Estimates, from a fitted model

Columns: ML-estimated band gap [eV]; ML-estimated enthalpy of formation [eV/atom]
Bi3F2LiO4: 3.34 -1.8
Ni2O8Ti3: 2.46 -2.6
CuNi2O7Si2: 3.29 -2.1
Zn0.6Hg0.4Se: 1.00 -0.58
KCuAlF6 (P-31c): 4.38 -3.1
Ag9Cs3P4S16: 2.72 -0.55
COsP: 1.06 -0.08
Cr0.98Cd0.02Cl3: 2.17 -1.4
Sr4.94Ba0.06Au2O8: 2.33 -2.2
Mn0.95Co0.05PS3: 2.82 -0.69
Mg0.9Ni0.1O: 4.99 -2.9
EuNi3O12Ti4: 1.94 -2.8
Ag6Hg3MnS13Sn3: 1.46 -0.36
Ag3CuFeSe4: 0.46 -0.22
Sc0.995Ba0.005PO4: 7.04 -3.3
Dy2SnS0.25Se4.75: 1.05 -1.5
MnSiP2: 1.54 -0.40
Al0.16Bi1.84Se3 (#166): 0.58 -0.36
K2Zn2.4Hg0.6S4: 3.04 -1.1
GdHg3P3: 0.57 -0.41
ordered K1.5Na1.5TaS4: 3.12 -1.4
BaLi2GeO4 (I-42m): 5.62 -2.5
Cl8Er2Eu3Se2: 2.78 -2.6
Be0.2Zn0.8O: 3.88 -2.1